Approximate values from a learned model for materials that may not exist (not first-principles results)

Compound & Space group & Case & Method & Energy cost of swapping two nearby atoms [eV] \\
\hline
RhPt intermetallic & R$\bar{3}$c & pair of Rh_Pt and Pt_Rh antisite defects, charge: 0 & ML-r²SCAN & 0.13 \\